{"compound": "La4O9Sm2", "space_group": "P-3c1, #165", "method": "ML-r²SCAN+U and HSE06", "reflectance below the gap": 0.105}